Rough figures, taken from calculations and perturbed at random

crystal & case & method & remark & transition level above valence band (-2/-4) [eV] \\
\hline
monoclinic HfO2 & Sn substituting for Hf adjacent to the Ba_Hf substitutional defect & approximate HSE06 & some electrons of Ba_Hf–Sn_Hf(-4) may be the host's own; the host may rearrange around Ba_Hf–Sn_Hf(-4) & 4.89 \\